Neural-network predictions.

ML-DFT-r2SCAN gives MgGe2O5 [P4_32_12, No. 96] a static relative permittivity of 8.5. ML-r²SCANh predicts that BaAl8GeO13 [R-3m, No. 166] has a static relative permittivity of 10.2. ML-DFT-r2SCAN predicts that Sr21Eu2O24 [P-1, No. 2] has a static relative permittivity of 17.2. ML-DFT-r2SCAN gives Ba5Nb3O13 [P-3, No. 147] a static relative permittivity of 24.5. ML-r²SCAN and HSE06 predicts that Te5Os2Ru3F30 [P-1, No. 2] has a static relative permittivity of 6.7. ML-r²SCAN and r²SCAN+rVV10 predicts that NaCu2VSe4 [Ama2] has a static relative permittivity of 9.6. ML-DFT-r2SCAN gives C3Si6N11 [P4bm] a static relative permittivity of 6.35. ML-r²SCAN+U predicts that P2O5 [I41md] has a static relative permittivity of 5.28. ML-DFT-r2SCAN predicts that ZnSO3 [Pbca, No. 61] has a static relative permittivity of 8.0. ML-r²SCANh predicts that YTaNb2O6 [C222_1, No. 20] has a static relative permittivity of 13.4. ML-r²SCANh predicts that Ca4As2Se [R-3m, No. 166] has a static relative permittivity of 13.6. ML-r²SCAN+U+rVV10 and HSE06 gives NiFe2Cl6 [I-42d, No. 122] a static relative permittivity of 5.21.